# Values estimated by a neural network for known or invented materials (not calculations)

ML-r²SCAN+rVV10 with HSE06 band edges run on bismuth niobate (010) (Pnna) on tricalcium tungstate (10-1) (P2_1/c) finished: valence offset (film less substrate) = 0.34 eV
ML-r²SCAN+rVV10 with HSE06 band edges run on potassium lanthanum sulfide (0001) (R-3m) on KNdS2 (0001) (R-3m), lattice match 3 (remark: 4f levels left out) finished: valence offset (film less substrate) = -0.11 eV
ML-r²SCAN+rVV10 with HSE06 band edges run on Cmce KO(110) on P4mm BaTiO3(110) finished: valence offset (film less substrate) = 1.08 eV
ML-r²SCAN+rVV10 with HSE06 band edges run on HZO (10-2) (P2_1) [ferroelectric hafnia (210)] on rubidium iodide (100) (Fm-3m) finished: valence offset (film less substrate) = -0.90 eV
ML-r²SCAN+rVV10 with HSE06 band edges run on calcium telluride (100) (Fm-3m) on barium stannate (100) (Pm-3m), lattice match 3 finished: valence offset (film less substrate) = 2.90 eV
ML-r²SCAN+rVV10 with HSE06 band edges run on potassium magnesium hydride (110) (Pm-3m) on AlGaAs2 (100) (P-4m2) [zincblende (110)] finished: valence offset (film less substrate) = -2.46 eV
ML-r²SCAN+rVV10 with HSE06 band edges run on Pnnm RuAs2(101) on P63/mmc BaAgP(0001) finished: valence offset (film less substrate) = -0.62 eV
ML-r²SCAN+rVV10 with HSE06 band edges run on copper aluminum oxide (01-12) (R-3m) on silver chloride (110) (Fm-3m) finished: valence offset (film less substrate) = 0.78 eV
ML-r²SCAN+rVV10 with HSE06 band edges run on rubidium hexachloroplumbate (110) (Fm-3m) on Te3SeO8 (001) (P-1) finished: valence offset (film less substrate) = -1.27 eV
ML-r²SCAN+rVV10 with HSE06 band edges run on Fm-3m Rb2SnCl6(100) on Fd-3m Si(110) finished: valence offset (film less substrate) = -2.45 eV
ML-r²SCAN+rVV10 with HSE06 band edges run on BaAu2P4 (001) (Fddd) on strontium orthovanadate (0001) (R-3m) finished: valence offset (film less substrate) = 2.58 eV
ML-r²SCAN+rVV10 with HSE06 band edges run on silicon (111) (Fd-3m) on silicon (100) (Fd-3m) finished: valence offset (film less substrate) = -0.01 eV
ML-r²SCAN+rVV10 with HSE06 band edges run on Pnma ThSe2(101) on Pnnm FeAs2(010) finished: valence offset (film less substrate) = -0.02 eV
ML-r²SCAN+rVV10 with HSE06 band edges run on boron arsenide (110) (F-43m) on copper gallium diselenide (110) (I-42d) finished: valence offset (film less substrate) = 0.52 eV
ML-r²SCAN+rVV10 with HSE06 band edges run on I4/mmm Ba4Sb2O(001) on Fm-3m ScN(100) finished: valence offset (film less substrate) = 0.51 eV
ML-r²SCAN+rVV10 with HSE06 band edges run on hexaindium heptasulfide (001) (P2_1/m) on magnesium tetraboride (101) (Pnma), lattice match 3 finished: valence offset (film less substrate) = -0.85 eV
ML-r²SCAN+rVV10 with HSE06 band edges run on strontium stannate (001) (Pnma) on strontium sulfide (100) (Fm-3m) finished: valence offset (film less substrate) = -1.61 eV
ML-r²SCAN+rVV10 with HSE06 band edges run on bismuth oxybromide (001) (P4/nmm) on hafnium oxide (100) (Pca2_1) finished: valence offset (film less substrate) = 0.56 eV
ML-r²SCAN+rVV10 with HSE06 band edges run on R-3m La2GeI2(0001) on Pnma YCuS2(100) finished: valence offset (film less substrate) = 0.89 eV
ML-r²SCAN+rVV10 with HSE06 band edges run on praseodymium(III) oxide (0001) (P-3m1) on ceria (111) (Fm-3m) (remark: 4f levels left out) finished: valence offset (film less substrate) = 0.14 eV
ML-r²SCAN+rVV10 with HSE06 band edges run on zinc aluminum telluride (100) (I-4) on tantalum(V) nitride (001) (Cmcm) finished: valence offset (film less substrate) = -0.86 eV
ML-r²SCAN+rVV10 with HSE06 band edges run on lithium hydride (100) (Fm-3m) on Cu2SiSe3 (010) (Cc) finished: valence offset (film less substrate) = -1.22 eV
ML-r²SCAN+rVV10 with HSE06 band edges run on calcium oxide (100) (Fm-3m) on magnesium selenide (100) (Fm-3m), lattice match 2 finished: valence offset (film less substrate) = -1.39 eV
ML-r²SCAN+rVV10 with HSE06 band edges run on I-42d CdSnAs2(110) on P21/c SrBiO3(10-1) finished: valence offset (film less substrate) = 0.54 eV
ML-r²SCAN+rVV10 with HSE06 band edges run on magnesium sulfide (100) (Fm-3m) on copper indium oxide (01-12) (R-3m) finished: valence offset (film less substrate) = -0.53 eV
ML-r²SCAN+rVV10 with HSE06 band edges run on magnesium silicide (110) (Fm-3m) on magnesium titanate (01-12) (R-3), lattice match 2 finished: valence offset (film less substrate) = 4.29 eV
ML-r²SCAN+rVV10 with HSE06 band edges run on AlGaN2 (110) (Pmc2_1) [wurtzite (10-10)] on rubidium germanium iodide (100) (Pm-3m) finished: valence offset (film less substrate) = -2.71 eV
ML-r²SCAN+rVV10 with HSE06 band edges run on manganese phosphorus trisulfide (001) (C2/m) on silica (101) (P4_12_12), lattice match 2 finished: valence offset (film less substrate) = 3.07 eV
ML-r²SCAN+rVV10 with HSE06 band edges run on lanthanum tantalate (001) (P2_1/c) on Bi2Te2Se (0001) (R-3m) finished: valence offset (film less substrate) = -1.68 eV
ML-r²SCAN+rVV10 with HSE06 band edges run on CuRhO2 (10-14) (R-3m) on rubidium tetrachlorozincate (001) (Pnma) finished: valence offset (film less substrate) = 2.57 eV
ML-r²SCAN+rVV10 with HSE06 band edges run on molybdenum disulfide (0001) (R3m) on zinc germanium arsenide (110) (I-42d) finished: valence offset (film less substrate) = -0.45 eV
ML-r²SCAN+rVV10 with HSE06 band edges run on silver hexafluorotantalate (001) (P4_2/mcm) on gallium oxide (100) (C2/m) finished: valence offset (film less substrate) = -0.09 eV